crystal  symmetry  case  method  remark  (0/+) donor level above the valence band [eV]
MgSnN2  I-42d  Al_Mg  ML-r2SCAN with HSE06 band edges  further charges may be stable  2.11
ZnSiO3  C2/c  O_i  ML-r2SCAN with HSE06 band edges  further charges may be stable  1.16